## Pt13Ta3 [I4/mmm], (102) surface
ML-RPBE results
energy of hydrogen adsorption with the revised Perdew–Burke–Ernzerhof (RPBE) functional: -0.46 eV

## rhombohedral SrZrF$_6$ (strontium hexafluorozirconate) [R$\bar{3}$]
ML-r2SCAN results
remark: without LO-TO splitting
highest optical phonon frequency at Γ: 604 cm^-1

## orthorhombic GaIrPdSiTe$_2$ [Pca2$_1$]
ML-rev-vdW-DF2 results
predicted band gap: 0.00 eV

## orthorhombic GeO$_7$Sb$_2$ [Pnma]
ML-r2SCAN results
ε(0): 11.3

## monoclinic Cu$_6$FI$_5$ [Cm], (101) face
ML-r²SCAN+rVV10 results
surface energy per unit area: 0.21 J m⁻²

## CsGdMnSe3 [Cmcm]
ML-r²SCAN+rVV10 and HSE06 results
optical permittivity ε$_{opt}$: 4.90

## amorphous Ge38Sb33As16Se13
ML-r2SCAN results
remark: a learned potential made the glass
static dielectric constant ε$_0$: 29.3

## Si$_{14}$Ge$_7$Se$_{79}$ glass
ML-r2SCAN results
remark: a learned potential made the glass
static dielectric constant ε$_0$: 6.84

## tetragonal PdSi$_8$ [I4/mmm], (301) face
ML-RPBE results
energy of chlorine adsorption with the revised Perdew–Burke–Ernzerhof (RPBE) functional: -1.16 eV

## rhombohedral AcBr$_6$In$_2$Tl [R3]
ML-r²SCAN+rVV10 results
conduction-band effective mass: 1.21 mₑ

## tetragonal TiAl(001) on a trigonal ZrS$_2$(0001) substrate
ML-r²SCAN+rVV10 with HSE06 band edges results
remark: this method failed a lab check
Schottky barrier height for electrons: 0.18 eV

## Cu3TaS4 [P-43m]
ML-r2SCAN results
mean linear CTE at 300 K: 14.0 ppm/K